Properties predicted by machine learning (not calculations).

ML-DFT-r2SCAN run on CuGaGe₂Y₂ in Pmm2 finished: K0 = 93 GPa
ML-r2SCAN+rVV10 with HSE06 band edges run on SrNbO₃(101) [Pnma] contact to BaS(100) [Fm3̄m] (remark: this method failed a lab check) finished: electron injection barrier = 0.27 eV
ML-DFT-HSE06 run on C12H8O4Pb in C2/c finished: static dielectric constant ε0 = 6.11
ML-DD-RSH-CAM with spin-orbit coupling run on Na2Al3Tl3V2Te5O25 in P21/c finished: estimated bandgap = 5.03 eV
ML-r2SCAN+rVV10 run on Y3BiS6 in Ia-3, temperature: 300 finished: κL (avg., isotopically pure, 300 K, r2SCAN-BTE) = 2.88 W/mK
ML-r2SCAN with HSE06 band edges run on MgGa₂/β-Ga₂O₃(100) (remark: this method failed a lab check) finished: electron injection barrier = 0.08 eV
ML-DFT-r2SCAN run on SrWS4 in P31 finished: ion-clamped dielectric constant = 5.37
ML-r2SCAN+rVV10 run on C7H11NO4S in P-1 finished: effective mass of a hole (m*h) = 8.4 m₀
ML-HSE06+SOC run on In₀.₅₆₂₅Al₀.₁₂₅Ga₀.₃₁₂₅P–Ga₀.₁₂₅Al₀.₈₇₅As heterointerface on a (001) InAs substrate (remark: this method failed a lab check) finished: Ec(Al₀.₈₇₅Ga₀.₁₂₅As) - Ec(In₀.₅₆₂₅Al₀.₁₂₅Ga₀.₃₁₂₅P) = 0.19 eV
ML-r2SCAN+rVV10 run on amorphous zirconium silicon oxide (Si/(Zr+Si) = 0.14) (remark: a learned potential made the glass) finished: formation energy = -3.56 eV per atom
ML-r2SCAN+rVV10 with HSE06 band edges run on GaSb(110) [F4̄3m] on a ZnSnF₆(011̄2) [R3̄] substrate finished: Ev(GaSb) - Ev(ZnSnF₆) = 5.90 eV
ML-DFT-PBEsol run on AgCr2Te4 in Fd-3m finished: resistivity ρ at 300 K = 67 μΩ cm
ML-r2SCAN+rVV10 run on amorphous calcium silicon oxynitride (Ca₀.₆₁Si₀.₃₉O₀.₈₃N₀.₃₇₃) (remark: a learned potential made the glass) finished: formation energy = -2.62 eV per atom
ML-PBEsol+SOC run on Y3GeC in Pm-3m finished: resistivity ρ at 300 K = 40.4 μΩ cm
ML-DD-RSH-CAM run on C2S in I4/mmm, interstitial hydrogen atom (Hᵢ) (remark: further charges may be stable) finished: (0/-) charge transition level above the VBM = 5.06 eV
ML-r2SCAN+rVV10 run on Sn3Hg2Cl2O9 in C2/m (remark: without LO-TO splitting) finished: highest phonon wavenumber at q = 0 (without LO–TO splitting) = 834 1/cm
ML-DFT-r2SCAN run on copper monoselenide in P4/nmm finished: estimated bandgap = 0.00 eV
ML-DFT-r2SCAN run on amorphous Sn65Zr19Al10Si6 oxynitride with 50% N (remark: a learned potential made the glass) finished: static relative permittivity = 21.5
ML-DFT-r2SCAN run on Ba8Sr8PbTi15O48 in Imm2 finished: K0 = 144 GPa
an ML model of a dielectric-dependent hybrid+SOC run on Sr0.5Ca0.5TiO3/SrSnO3 on LaGaO3(001) (remark: this method failed a lab check) finished: Ec(SrSnO₃) - Ec(Sr₀.₅Ca₀.₅TiO₃) = 0.17 eV
ML-r2SCAN and HSE06 run on LiO₆SbW in R3 finished: static dielectric constant ε0 = 25.0
ML-DFT-r2SCAN run on Ga₂Mg₂PdTaZr₂ (001) in P2₁/m finished: work function φ = 3.48 eV
ML-r2SCAN+rVV10 run on Zn₂SnO₄(001) [Imma] [spinel (100)] with an Ir₄Si₅(001) [P2₁/m] overlayer, lattice match 3 (remark: this method failed a lab check) finished: separation work = 2.73 J m⁻²
ML-HSE06+SOC run on In₀.₉₃₇₅Al₀.₀₆₂₅As₀.₈₇₅Sb₀.₁₂₅–InSb₀.₁₂₅P₀.₈₇₅ heterointerface on a (110) In₀.₃₇₅Al₀.₆₂₅As substrate (remark: this method failed a lab check) finished: Ev(In₀.₉₃₇₅Al₀.₀₆₂₅As₀.₈₇₅Sb₀.₁₂₅) - Ev(InP₀.₈₇₅Sb₀.₁₂₅) = 0.40 eV
ML-DFT-r2SCAN run on Cu9SnGa2 in P4/mmm finished: shear modulus = 46.4 GPa
ML-DFT-HSE06 run on Ge₂Na₂S₃ in P2₁/c finished: estimated bandgap = 2.38 eV
ML-DFT-HSE06 run on Ba₁₆C₃O₄₈SnTi₁₂ in I4mm finished: heat of formation = -2.90 eV per atom
ML-r2SCAN+rVV10 run on I4/mmm Ca4P2O(001) on I-42d CuInSe2(110) (remark: this method failed a lab check) finished: separation work = 0.83 J m⁻²
ML-DFT-r2SCAN run on O₃Sc₂Ta in P2₁/c finished: estimated bandgap = 0.00 eV
ML-r2SCAN+D3 run on amorphous S₀.₆₈Se₀.₁₈Ga₀.₁₄ (remark: a learned potential made the glass) finished: formation energy = -0.14 eV per atom
ML-r2SCAN+rVV10 run on film of Ta(110) on ReO₃(110) (remark: this method failed a lab check) finished: ideal work of separation (W_sep) = 4.11 J m⁻²
ML-DFT-r2SCAN run on NNa₆Zn in P1̄ finished: plasma frequency = 3.78 eV